Learned estimates of DFT results for possibly hypothetical materials

Calculations on Ca₄Pd₂IrGa (R-3m) with ML-r2SCAN yield a hyperbolic window width of 0.000 eV. With ML-r2SCAN, we obtain for NaLu₂In₆Co₂Se₅ (Cmmm) a hyperbolic window width of 0.097 eV.